Approximate values from a learned model for materials that may not exist.

Crystal, Symmetry, Method, Birefringence
AgMoTeO6, "Cc, No. 9", ML-r²SCAN and HSE06, 0.388